Estimated by a model fitted to DFT

film of cubic NiAl (110) on cubic TiW (110) [bcc (110)] | estimated r2SCAN+rVV10 | separation work: 3.99 J/m^2
film of orthorhombic AlO₂H (100) on tetragonal PbTiO₃ (210) | estimated r2SCAN+rVV10 | separation work: 0.76 J/m^2
film of cubic Pb (111) on orthorhombic Y₃Ge₄ (001) | estimated r2SCAN+rVV10 | separation work: 1.26 J/m^2
film of cubic Ca (110) on hexagonal LaZn₅ (0001) | estimated r2SCAN+rVV10 | separation work: 1.79 J/m^2
film of tetragonal IrO₂ (100) on cubic FeSi (110) | estimated r2SCAN+rVV10 (remark: this method failed a lab check: work of separation) | separation work: 4.13 J/m^2
film of cubic SnF₃ (100) on cubic ZnFe₂O₄ (100) | estimated r2SCAN+rVV10 | separation work: 1.39 J/m^2
film of orthorhombic KCuO₂ (010) on monoclinic CaAl₄O₇ (100) | estimated r2SCAN+rVV10 | separation work: 0.98 J/m^2
film of orthorhombic CaTiO₃ (010) on orthorhombic BaI₂ (100) | estimated r2SCAN+rVV10 | separation work: 0.35 J/m^2
film of monoclinic ZrTe₃ (001) on cubic ZrB₁₂ (100) | estimated r2SCAN+rVV10 | separation work: 0.82 J/m^2
film of orthorhombic Pd₇Se₄ (100) on cubic YbHg (100) | estimated r2SCAN+rVV10 | separation work: 3.29 J/m^2
film of tetragonal CoPt (100) on monoclinic MoO₂ (010) | estimated r2SCAN+rVV10 | separation work: 1.89 J/m^2
film of cubic BeTe (111)B on cubic Mg₂Sn (111) | estimated r2SCAN+rVV10 | separation work: 0.83 J/m^2
I4/mcm Cr5B3(001) on P4/mmm MnIr(112) | estimated r2SCAN+rVV10 | separation work: 5.35 J/m^2
film of hexagonal WC (101̄0) on orthorhombic InS (100) | estimated r2SCAN+rVV10 (remark: this method failed a lab check: work of separation) | separation work: 0.68 J/m^2
film of hexagonal Tm (0001) on cubic Ti₃AlC (110) | estimated r2SCAN+rVV10 | separation work: 3.5 J/m^2
film of orthorhombic BaCO₃ (001) on rhombohedral Ba₃Nb₂O₈ (011̄2) | estimated r2SCAN+rVV10 | separation work: 0.71 J/m^2